Estimated by a model fitted to DFT

Pm-3m MgAg(110) on I4/mcm Zr2Ni(211) | surrogate r²SCAN+rVV10 | interfacial work of separation: 2.59 J/m²
film of BaZnOS(011) (Cmcm) on NaInSe<sub>2</sub>(01-12) (R-3m) | surrogate r²SCAN+rVV10 | interfacial work of separation: 0.56 J/m²
R-3m Ba3Nb2O8(01-12) on Pnma YScO3(001) | surrogate r²SCAN+rVV10 | interfacial work of separation: 1.49 J/m²
P213 RhSi(111) on P-3m1 Co2AlSi2(0001) | surrogate r²SCAN+rVV10 | interfacial work of separation: 4.15 J/m²
film of AgBr(111) (Fm-3m) on Sr<sub>2</sub>NBr(10-11) (R-3m) | surrogate r²SCAN+rVV10 | interfacial work of separation: 1.24 J/m²
film of Mo<sub>2</sub>N(001) (I4<sub>1</sub>/amd) on WB(001) (I4<sub>1</sub>/amd) | surrogate r²SCAN+rVV10 | interfacial work of separation: 4.45 J/m²
P42/mnm TaO2(100) on P42/mmc PtS(101) | surrogate r²SCAN+rVV10 (remark: this method failed a lab check: work of separation) | interfacial work of separation: 0.9 J/m²
film of Mn<sub>2</sub>Au(001) (I4/mmm) on ZrB<sub>2</sub>(0001) (P6/mmm) | surrogate r²SCAN+rVV10 | interfacial work of separation: 4.74 J/m²